Machine-learning estimates, not calculations

With ML-predicted HSE06, we obtain for substitutional As on the N site as a nearest neighbour of the K-on-Al substitution in 2H-AlN (remark: shallow levels aren't counted) a position of the -1/-2 level above the VBM of 3.06 eV.